Predictions of a model fitted to DFT for materials that may not exist:

Compound  Theory  Remark  Threshold-voltage change (ΔVTH) [V]
stack with a mixed oxide of titanium (50%) and uranium (50%) between amorphous SiO2 and amorphous HfO2  ML-r2SCAN  a learned potential made the glass; this method failed a lab check; the HfO2 is largely crystalline  -0.208
amorphous SiO2/HfO2 with an oxide layer of 75% Y and 25% Nb  ML-r2SCAN  a learned potential made the glass; this method failed a lab check; the HfO2 is largely crystalline  -0.284
amorphous SiO2/HfO2 with an oxide layer of 75% Sn and 25% Ga  ML-r2SCAN  a learned potential made the glass; this method failed a lab check; the HfO2 is largely crystalline  0.019
amorphous SiO2/HfO2 with an oxide layer of 75% Th and 25% Gd  ML-r2SCAN  a learned potential made the glass; this method failed a lab check; the HfO2 is largely crystalline  -0.398